Estimates for ideal, clean interfaces

## cubic CdS(110) deposited on tetragonal PbTiO3(210)
ML-r2SCAN+rVV10 results
work of separation: 0.7 J/m²

## hexagonal Ti2InN(0001) deposited on orthorhombic Pd3B(001)
ML-r2SCAN+rVV10 results
work of separation: 4.4 J/m²

## hexagonal AlB2(10-12) deposited on monoclinic Ga2O3(100)
ML-r2SCAN+rVV10 results
remark: this method failed a lab check: work of separation
work of separation: 1.1 J/m²

## Fm-3m Co(111) on Cmcm Ta3N5(001)
ML-r2SCAN+rVV10 results
remark: this method failed a lab check: work of separation
work of separation: 2.2 J/m²

## trigonal SiTe2(0001) deposited on cubic BP(111)B
ML-r2SCAN+rVV10 results
remark: this method failed a lab check: work of separation
work of separation: 0.7 J/m²

## cubic ZrRu(110) deposited on cubic GaN(110)
ML-r2SCAN+rVV10 results
remark: this method failed a lab check: work of separation
work of separation: 3.9 J/m²

## MAX-phase V2GaC(0001) deposited on α-GaF3(10-14)
ML-r2SCAN+rVV10 results
remark: this method failed a lab check: work of separation
work of separation: 2.6 J/m²

## hexagonal HfB2(10-11) deposited on cubic AuZn(110)
ML-r2SCAN+rVV10 results
work of separation: 2.8 J/m²